According to ML-r2SCAN+rVV10, monoclinic SnRaSr2Se4 (space group P2/m, no. 10) has an elastic shear modulus of 26 GPa.